Surrogate-model predictions.

We ran an ML model of a dielectric-dependent hybrid + spin-orbit coupling on K0.5Na0.5TaO3/Y0.5Bi0.5Al0.25Lu0.75O3, strained to LaAl0.75Y0.25O3 (001) (remark: this method failed a lab check) and found that its valence band offset (first layer relative to the second layer) is -1.48 eV.

When K5Se2Cl (P4/ncc, tetragonal) is calculated with ML-r2SCAN+rVV10, the electron band mass is 0.37 m_e.

We ran ML-r2SCAN+rVV10 on C16H12I2 (P63/m, hexagonal) and found that its elastic shear modulus is 4.83 GPa.

We ran ML-r²SCAN on Zn4ScGaO7 (Cm, monoclinic) and found that its average linear thermal expansion coefficient at 300 K is 4.3 ×10⁻⁶ K⁻¹.

We ran ML-r²SCAN on the (101) facet of AuSn4 (I41/a, tetragonal) and found that its adsorption energy E_ads of H at the r2SCAN level is 0.29 eV.

We ran an ML model of a learned potential on amorphous Ge15S7Se49Te29 and found that its specific mass is 4.47 g/cc.

We ran an ML model of the study of a defect (r2SCAN, against HSE06's band edges) on a F_O center in zinc blende ZnO (remark: further charges may be stable) and found that its defect formation enthalpy at mid-gap E_F under the growth conditions most favourable to the defect is -0.78 eV.

When the (11-20) facet of ScZr3C3Cl2 (P3m1, trigonal) is calculated with ML-r²SCAN, the E_vac − E_F is 3.62 eV.

When 4H-SiC (000-1) contacted by BaGe is calculated with ML-r2SCAN with HSE06 band edges (remark: this method failed a lab check), the Schottky barrier Φ_n is 2.17 eV.

We ran an ML model of a dielectric-dependent hybrid + spin-orbit coupling on SrSn0.75Ge0.25O3/LaAlO3 on SrTiO3(001) (remark: this method failed a lab check) and found that its valence band offset (first layer relative to the second layer) is -0.57 eV.

When a Si_i center in Tl2CaSiO4 (R-3, rhombohedral) is calculated with ML-r2SCAN with HSE06 band edges (remark: further charges may be stable), the donor level (1+/0) above E_v is 2.45 eV.

We ran ML-r²SCAN on a-HfSiO4 covered by Ir3Hf (remark: a learned potential made the glass) and found that its work of separation W_sep without relaxation is 1.77 J m⁻².